Estimates for ideal, clean interfaces

F-43m BAs(110) on I4/mcm KInTe2(100) was studied in ML-predicted r2SCAN+rVV10, where its work of separation equals 0.5 J/m².
Within ML-predicted r2SCAN+rVV10, Pnma YCuS2(001) on P4/mmm K2PdCl4(100) is found to have a work of separation of 0.26 J/m².
CsCl-type VTc(111) grown on monoclinic TaTe<sub>2</sub>(20-1) was studied in ML-predicted r2SCAN+rVV10, where its work of separation equals 1.84 J/m².
Within ML-predicted r2SCAN+rVV10, cubic SrTiO<sub>3</sub>(110) grown on ilmenite-type CaSnO<sub>3</sub>(10-14) is found to have a work of separation of 1.93 J/m².
Within ML-predicted r2SCAN+rVV10, Fm-3m Rh2P(111) on Fm-3m LaMg3(111) is found to have a work of separation of 3.12 J/m².
Within ML-predicted r2SCAN+rVV10, cubic BaMoO<sub>3</sub>(100) grown on hexagonal PtSb(10-11) is found to have a work of separation of 1.49 J/m².
Within ML-predicted r2SCAN+rVV10, hexagonal MoTe<sub>2</sub>(0001) grown on orthorhombic Sr<sub>2</sub>PdO<sub>3</sub>(001) is found to have a work of separation of 0.4 J/m².
rhombohedral Ni<sub>3</sub>Se<sub>2</sub>(10-11) grown on hexagonal NiSb(10-11) was studied in ML-predicted r2SCAN+rVV10, where its work of separation equals 1.6 J/m².
Sr(111)/polar orthorhombic hafnia-type HfO<sub>2</sub>(100) was studied in ML-predicted r2SCAN+rVV10 (remark: this method failed a lab check: a work of adhesion's change between two substrates), where its work of separation equals 1.36 J/m².
cubic MgAu(100) grown on cubic GaN(110) was studied in ML-predicted r2SCAN+rVV10 (remark: this method failed a lab check: work of separation), where its work of separation equals 1.71 J/m².
Within ML-predicted r2SCAN+rVV10, Fm-3m Au(111) on I41/amd Mo2N(100) is found to have a work of separation of 2.72 J/m².
Pnma LaGaO3(100) on R-3c LaAlO3(11-20) was studied in ML-predicted r2SCAN+rVV10, where its work of separation equals 3.47 J/m².
orthorhombic Nb<sub>2</sub>B<sub>3</sub>(010) grown on cubic AuZn(100) was studied in ML-predicted r2SCAN+rVV10, where its work of separation equals 4.22 J/m².
Within ML-predicted r2SCAN+rVV10, cubic ZrB<sub>12</sub>(110) grown on FeB-type ZrGe(010) is found to have a work of separation of 3.22 J/m².
Within ML-predicted r2SCAN+rVV10, hexagonal MgTe(11-20) grown on tetragonal Sr<sub>2</sub>ZnN<sub>2</sub>(001) is found to have a work of separation of 0.89 J/m².
Within ML-predicted r2SCAN+rVV10, fcc Cu(111) grown on rhombohedral Bi<sub>4</sub>Se<sub>3</sub>(0001) is found to have a work of separation of 1.16 J/m².